Pt<sub>3</sub>Te<sub>4</sub> contact on AlAs(110) / ML-r2SCAN with HSE06 band edges (remark: this method failed a lab check) / n-type Schottky barrier: 1.07 eV
TiSb<sub>2</sub> contact on Si(111) / ML-r2SCAN with HSE06 band edges (remark: this method failed a lab check) / n-type Schottky barrier: 0.42 eV
PdPb<sub>2</sub> contact on Si(111) / ML-r2SCAN with HSE06 band edges (remark: this method failed a lab check) / n-type Schottky barrier: 0.68 eV
YGa<sub>2</sub> contact on 6H-SiC(0001) / ML-r2SCAN with HSE06 band edges (remark: this method failed a lab check) / n-type Schottky barrier: 1.04 eV
YSn<sub>3</sub> contact on diamond(100) / ML-r2SCAN with HSE06 band edges (remark: this method failed a lab check) / n-type Schottky barrier: 4.45 eV
Mg contact on c-BN(001) / ML-r2SCAN with HSE06 band edges (remark: this method failed a lab check) / n-type Schottky barrier: 3.11 eV
VSn<sub>2</sub> contact on GaSb(110) / ML-r2SCAN with HSE06 band edges (remark: this method failed a lab check) / n-type Schottky barrier: 0.50 eV
CuS<sub>2</sub> contact on InAlAs<sub>2</sub>(001) / ML-r2SCAN with HSE06 band edges (remark: this method failed a lab check) / n-type Schottky barrier: 0.56 eV
V<sub>3</sub>Sb contact on β-Ga<sub>2</sub>O<sub>3</sub>(001) / ML-r2SCAN with HSE06 band edges (remark: this method failed a lab check) / n-type Schottky barrier: 0.11 eV
TiAl contact on F-terminated diamond(100) / ML-r2SCAN with HSE06 band edges (remark: this method failed a lab check) / n-type Schottky barrier: 0.82 eV
LaH<sub>2</sub> contact on c-BN(110) / ML-r2SCAN with HSE06 band edges (remark: this method failed a lab check) / n-type Schottky barrier: 2.18 eV
VP on SiGe(001) / ML-r2SCAN with HSE06 band edges (remark: this method failed a lab check) / n-type Schottky barrier: 0.74 eV
Nb<sub>3</sub>Ga<sub>2</sub> contact on O-terminated diamond(110) / ML-r2SCAN with HSE06 band edges (remark: this method failed a lab check) / n-type Schottky barrier: 3.46 eV
ScRh<sub>3</sub> contact on GaAs(100) / ML-r2SCAN with HSE06 band edges (remark: this method failed a lab check) / n-type Schottky barrier: 0.48 eV
Ca<sub>5</sub>Au<sub>2</sub> contact on ZnO(0001) / ML-r2SCAN with HSE06 band edges (remark: this method failed a lab check) / n-type Schottky barrier: -0.37 eV
ErPt2 on InAlP2(001) / ML-r2SCAN with HSE06 band edges (remark: this method failed a lab check; 4f levels left out) / n-type Schottky barrier: 0.90 eV
LaCu<sub>2</sub> contact on ZnTe(001) / ML-r2SCAN with HSE06 band edges (remark: this method failed a lab check) / n-type Schottky barrier: 0.63 eV
AuZn contact on AlN(0001) / ML-r2SCAN with HSE06 band edges (remark: this method failed a lab check) / n-type Schottky barrier: 2.38 eV
CuGa2 on InP(001) / ML-r2SCAN with HSE06 band edges (remark: this method failed a lab check) / n-type Schottky barrier: 0.41 eV
TiS contact on AlN(0001) / ML-r2SCAN with HSE06 band edges (remark: this method failed a lab check) / n-type Schottky barrier: 1.63 eV
Mo<sub>3</sub>Ga contact on CdS(0001) / ML-r2SCAN with HSE06 band edges (remark: this method failed a lab check) / n-type Schottky barrier: -0.04 eV
V<sub>3</sub>Ge contact on c-BN(001) / ML-r2SCAN with HSE06 band edges (remark: this method failed a lab check) / n-type Schottky barrier: 3.24 eV
Mo<sub>3</sub>S<sub>4</sub> contact on GaN(10-10) / ML-r2SCAN with HSE06 band edges (remark: this method failed a lab check) / n-type Schottky barrier: 1.23 eV
Co contact on InAs(100) / ML-r2SCAN with HSE06 band edges (remark: this method failed a lab check) / n-type Schottky barrier: -0.32 eV
ScIr contact on GaN(000-1) / ML-r2SCAN with HSE06 band edges (remark: this method failed a lab check) / n-type Schottky barrier: 0.90 eV
Ta<sub>2</sub>AlC contact on InGaAs<sub>2</sub>(110) / ML-r2SCAN with HSE06 band edges (remark: this method failed a lab check) / n-type Schottky barrier: -0.33 eV
CaAl<sub>2</sub> contact on ZnS(110) / ML-r2SCAN with HSE06 band edges (remark: this method failed a lab check) / n-type Schottky barrier: 0.96 eV
NbB on InAlAs2(110) / ML-r2SCAN with HSE06 band edges (remark: this method failed a lab check) / n-type Schottky barrier: 0.48 eV
NbAl<sub>3</sub> contact on AlP(001) / ML-r2SCAN with HSE06 band edges (remark: this method failed a lab check) / n-type Schottky barrier: 0.47 eV
NiZn on N-terminated diamond(001) / ML-r2SCAN with HSE06 band edges (remark: this method failed a lab check) / n-type Schottky barrier: 3.25 eV
ZrZn on AlGaN2(10-10) / ML-r2SCAN with HSE06 band edges (remark: this method failed a lab check) / n-type Schottky barrier: 1.45 eV
Ta<sub>2</sub>Co contact on AlAs(001) / ML-r2SCAN with HSE06 band edges (remark: this method failed a lab check) / n-type Schottky barrier: 0.93 eV